# A fitted model's guesses for known or invented materials (not simulated directly)

crystal & space group & method & highest magnetic moment on any atom [Bohr magnetons] \\
\hline
Co5Ge & I4/mmm & ML-r2SCAN meta-GGA & 1.95 \\
LiYCr₂O₈ & I4̄m2, no. 119 & ML-DFT (PBEsol) & 0.66 \\